# Predictions of a model fitted to DFT

crystal  space group  case  functional  remark  result
β-AlIn$_x$Ga$_{1-x}$O$_3$ (x = 0.5)/β-(In$_x$Ga$_{1-x}$)$_2$O$_3$ (x = 0.25) heterostructure on β-Al$_{0.75}$In$_{0.5}$Ga$_{0.75}$O$_3$($\bar{2}$01)  -  -  an ML model of a dielectric-dependent hybrid + SOC  this method failed a lab check  E$_v$(β-AlIn$_{0.5}$Ga$_{0.5}$O$_3$) - E$_v$(β-In$_{0.5}$Ga$_{1.5}$O$_3$) -0.12 eV
La2AgGa3  Fmmm  (100) surface  ML-r²SCAN  -  work function Φ 3.34 eV
Ga$_2$TaO$_5$  P2/c, no. 13  -  ML-r²SCAN  -  ion-clamped dielectric constant (r²SCAN) 4.56
Ba3DyRu2O9  P21  -  ML-r²SCAN  -  CBM effective mass 9.3 mₑ
In2HgMoO6  P4mm  (100) surface, from the bulk band edges  ML-r²SCAN+U  -  VBM depth below vacuum 5.75 eV
PrCoAsH  P4/nmm, no. 129  -  ML-r²SCAN  -  shear modulus 62 GPa
Sr(001) on PbO(001) (litharge structure)  -  -  ML-r²SCAN+rVV10 with HSE06 band edges  -  n-type SBH -0.02 eV
PdPtAgB  R3m, no. 160  (11$\bar{2}$0) surface plane  ML-r²SCAN  -  γ$_{surf}$ 1.40 J m⁻²